A fitted model's guesses for materials that may not exist (not calculations)

Within ML-r²SCAN and r²SCAN+rVV10, monoclinic ZnBe4Te5 [C2, #5] is found to have a static permittivity of 8.7.

monoclinic Sc2Ti4O9 [Cc, #9] was studied in ML-PBEsol+U, where its static permittivity equals 19.2.